Surrogate-model predictions for real and hypothetical materials (not first-principles results)

When Cs4HfO4 (P-1) is calculated with ML-r2SCAN meta-GGA, the density-of-states mass md* for holes is 8.2 m_0. We ran ML-r2SCAN meta-GGA on CaZnTi₂O₆ (R3, No. 146) and found that its density-of-states mass md* for holes is 9.4 m_0. We ran ML-r2SCAN+rVV10 on Cs₂CeSe₂Cl₂ (I4/mmm, No. 139) and found that its density-of-states mass md* for holes is 2.46 m_0. We ran ML-r2SCAN meta-GGA on CaYFeNbO₆ (R3̄m, No. 166) and found that its density-of-states mass md* for holes is 17.8 m_0. We ran ML-r2SCAN+U on indium oxide hydroxide (InO(OH)) (Pmn2₁, No. 31) and found that its density-of-states mass md* for holes is 6.1 m_0. When RbLiSnTe₂ (C2/m, No. 12) is calculated with ML-r2SCAN+rVV10, the density-of-states mass md* for holes is 3.45 m_0. When K2BaCeBi2 (Pmc21) is calculated with ML-r2SCAN+rVV10, the density-of-states mass md* for holes is 11.6 m_0. When C5H3BrN2O2 (P21/c) is calculated with ML-r2SCAN+rVV10, the density-of-states mass md* for holes is 7.2 m_0. We ran ML-r2SCAN meta-GGA on NaLiSrH₄ (Cmcm, No. 63) and found that its density-of-states mass md* for holes is 1.71 m_0. When C₈H₄Cl₂Br₂ (C2/c, No. 15) is calculated with ML-r2SCAN+rVV10, the density-of-states mass md* for holes is 5.7 m_0. When Sc₃Al₃C₂O₅ (P6₃/mmc, No. 194) is calculated with ML-r2SCAN meta-GGA, the density-of-states mass md* for holes is 1.61 m_0. We ran ML-r2SCAN meta-GGA on SrCaBe₄Ir₂O₁₂ (P1̄, No. 2) and found that its density-of-states mass md* for holes is 6.0 m_0.